Neural-network predictions for possibly hypothetical materials (not calculations).

an ML model of a dielectric-dependent hybrid + SOC run on interface of BaZr₀.₇₅Ti₀.₂₅O₃ with NaTa₀.₅Sb₀.₅O₃, pseudomorphic on NaNbO₃(001) (remark: this method failed a lab check) finished: valence-band edge of BaZr₀.₇₅Ti₀.₂₅O₃ above that of NaTa₀.₅Sb₀.₅O₃ = 0.6 eV
an ML model of a dielectric-dependent hybrid + SOC run on β-Al0.25In0.25Ga1.5O3/β-Al1.5In0.25Ga0.25O3 on β-In0.25Ga1.75O3(−201) (remark: this method failed a lab check) finished: valence-band edge of β-Al₀.₂₅In₀.₂₅Ga₁.₅O₃ above that of β-Al₁.₅In₀.₂₅Ga₀.₂₅O₃ = 0.3 eV
an ML model of a dielectric-dependent hybrid + SOC run on interface of PbZr₀.₂₅Ti₀.₇₅O₃ with K₀.₅Na₀.₅TaO₃, pseudomorphic on LaGaO₃(001) (remark: this method failed a lab check) finished: valence-band edge of PbZr₀.₂₅Ti₀.₇₅O₃ above that of K₀.₅Na₀.₅TaO₃ = 1.3 eV
an ML model of a dielectric-dependent hybrid + SOC run on Sr0.5Ca0.5SnO3/KTaO3 on KNbO3(001) (remark: this method failed a lab check) finished: valence-band edge of Sr₀.₅Ca₀.₅SnO₃ above that of KTaO₃ = -0.5 eV
an ML model of a dielectric-dependent hybrid + SOC run on β-Ga2O3/β-Al0.25Ga1.75O3 on β-Al0.25Ga1.75O3(010) (remark: this method failed a lab check) finished: valence-band edge of β-Ga₂O₃ above that of β-Al₀.₂₅Ga₁.₇₅O₃ = 0.0 eV
an ML model of a dielectric-dependent hybrid + SOC run on interface of β-Al₀.₇₅Ga₁.₂₅O₃ with β-Al₀.₅In₀.₂₅Ga₁.₂₅O₃, pseudomorphic on β-Al₀.₅Ga₁.₅O₃(2̄01) (remark: this method failed a lab check) finished: valence-band edge of β-Al₀.₇₅Ga₁.₂₅O₃ above that of β-Al₀.₅In₀.₂₅Ga₁.₂₅O₃ = -0.3 eV
an ML model of a dielectric-dependent hybrid + SOC run on CaSnO3/Y0.5Bi0.5ScO3 on KTaO3(001) (remark: this method failed a lab check) finished: valence-band edge of CaSnO₃ above that of Y₀.₅Bi₀.₅ScO₃ = -1.8 eV
an ML model of a dielectric-dependent hybrid + SOC run on interface of β-Al₁.₂₅In₀.₂₅Ga₀.₅O₃ with β-Al₀.₇₅In₀.₂₅GaO₃, pseudomorphic on β-Al₀.₇₅In₀.₅Ga₀.₇₅O₃(2̄01) (remark: this method failed a lab check) finished: valence-band edge of β-Al₁.₂₅In₀.₂₅Ga₀.₅O₃ above that of β-Al₀.₇₅In₀.₂₅GaO₃ = -0.2 eV
an ML model of a dielectric-dependent hybrid + SOC run on NaTa0.5Sb0.5O3/KTaO3 on NdScO3(001) (remark: this method failed a lab check) finished: valence-band edge of NaTa₀.₅Sb₀.₅O₃ above that of KTaO₃ = -0.3 eV
an ML model of a dielectric-dependent hybrid + SOC run on interface of β-Al₁.₅Ga₀.₅O₃ with β-AlGaO₃, pseudomorphic on β-Al₀.₇₅In₀.₅Ga₀.₇₅O₃(2̄01) (remark: this method failed a lab check) finished: valence-band edge of β-Al₁.₅Ga₀.₅O₃ above that of β-AlGaO₃ = -0.2 eV
an ML model of a dielectric-dependent hybrid + SOC run on interface of SrSnO₃ with YSc₀.₅In₀.₅O₃, pseudomorphic on LaLuO₃(001) (remark: this method failed a lab check) finished: valence-band edge of SrSnO₃ above that of YSc₀.₅In₀.₅O₃ = -0.5 eV
an ML model of a dielectric-dependent hybrid + SOC run on interface of β-Ga₂O₃ with β-Al₀.₂₅Ga₁.₇₅O₃, pseudomorphic on β-Al₀.₅Ga₁.₅O₃(001) (remark: this method failed a lab check) finished: valence-band edge of β-Ga₂O₃ above that of β-Al₀.₂₅Ga₁.₇₅O₃ = 0.0 eV
an ML model of a dielectric-dependent hybrid + SOC run on interface of CaSn₀.₅Ti₀.₅O₃ with YScO₃, pseudomorphic on LaAlO₃(001) (remark: this method failed a lab check) finished: valence-band edge of CaSn₀.₅Ti₀.₅O₃ above that of YScO₃ = -0.5 eV
an ML model of a dielectric-dependent hybrid + SOC run on interface of NaTaO₃ with LaAl₀.₇₅Y₀.₂₅O₃, pseudomorphic on NdScO₃(001) (remark: this method failed a lab check) finished: valence-band edge of NaTaO₃ above that of LaAl₀.₇₅Y₀.₂₅O₃ = 0.0 eV
an ML model of a dielectric-dependent hybrid + SOC run on SrSnO3/SrSnO3 on LSAT(001) (remark: this method failed a lab check) finished: valence-band edge of the first layer above that of the second layer = 0.0 eV
an ML model of a dielectric-dependent hybrid + SOC run on interface of Ba₀.₅Sr₀.₅Hf₀.₂₅Sn₀.₇₅O₃ with KTaO₃, pseudomorphic on BaGeO₃(001) (remark: this method failed a lab check) finished: valence-band edge of Ba₀.₅Sr₀.₅Hf₀.₂₅Sn₀.₇₅O₃ above that of KTaO₃ = -0.2 eV
an ML model of a dielectric-dependent hybrid + SOC run on interface of β-Al₀.₅In₀.₅GaO₃ with β-In₀.₂₅Ga₁.₇₅O₃, pseudomorphic on β-Al₁.₂₅Ga₀.₇₅O₃(001) (remark: this method failed a lab check) finished: valence-band edge of β-Al₀.₅In₀.₅GaO₃ above that of β-In₀.₂₅Ga₁.₇₅O₃ = 0.3 eV
an ML model of a dielectric-dependent hybrid + SOC run on interface of Ba₀.₅Sr₀.₅Sn₀.₂₅Ge₀.₇₅O₃ with KNbO₃, pseudomorphic on SrZr₀.₅Hf₀.₅O₃(001) (remark: this method failed a lab check) finished: valence-band edge of Ba₀.₅Sr₀.₅Sn₀.₂₅Ge₀.₇₅O₃ above that of KNbO₃ = 0.0 eV
an ML model of a dielectric-dependent hybrid + SOC run on interface of β-AlIn₀.₂₅Ga₀.₇₅O₃ with β-AlIn₀.₅Ga₀.₅O₃, pseudomorphic on β-Al₀.₅Ga₁.₅O₃(010) (remark: this method failed a lab check) finished: valence-band edge of β-AlIn₀.₂₅Ga₀.₇₅O₃ above that of β-AlIn₀.₅Ga₀.₅O₃ = -0.1 eV
an ML model of a dielectric-dependent hybrid + SOC run on interface of SrHfO₃ with KNbO₃, pseudomorphic on La₀.₅Y₀.₅ScO₃(001) (remark: this method failed a lab check) finished: valence-band edge of SrHfO₃ above that of KNbO₃ = -0.5 eV
an ML model of a dielectric-dependent hybrid + SOC run on interface of BaZr₀.₅Sn₀.₅O₃ with CaSnO₃, pseudomorphic on PrScO₃(001) (remark: this method failed a lab check) finished: valence-band edge of BaZr₀.₅Sn₀.₅O₃ above that of CaSnO₃ = 0.1 eV
an ML model of a dielectric-dependent hybrid + SOC run on interface of β-Al₁.₂₅In₀.₂₅Ga₀.₅O₃ with β-Al₀.₇₅In₀.₂₅GaO₃, pseudomorphic on β-Al₀.₇₅Ga₁.₂₅O₃(010) (remark: this method failed a lab check) finished: valence-band edge of β-Al₁.₂₅In₀.₂₅Ga₀.₅O₃ above that of β-Al₀.₇₅In₀.₂₅GaO₃ = -0.2 eV
an ML model of a dielectric-dependent hybrid + SOC run on interface of BaTiO₃ with PbHfO₃, pseudomorphic on Ba₀.₅Pb₀.₅GeO₃(001) (remark: this method failed a lab check) finished: valence-band edge of BaTiO₃ above that of PbHfO₃ = -0.5 eV
an ML model of a dielectric-dependent hybrid + SOC run on SrTiO3/Sr0.5Pb0.5Hf0.5Ti0.5O3 on PbSnO3(001) (remark: this method failed a lab check) finished: valence-band edge of SrTiO₃ above that of Sr₀.₅Pb₀.₅Hf₀.₅Ti₀.₅O₃ = -0.4 eV